Estimates for ideal, clean interfaces

I41/amd Sn(110) on Pnnm RuAs2(001) by surrogate r2SCAN+rVV10 (remark: this method failed a lab check: work of separation) → work of separation per unit area 1.8 J/m²
P21/m Pt6Si5(001) on P63/mmc InSe(0001) by surrogate r2SCAN+rVV10 (remark: this method failed a lab check: work of separation) → work of separation per unit area 0.6 J/m²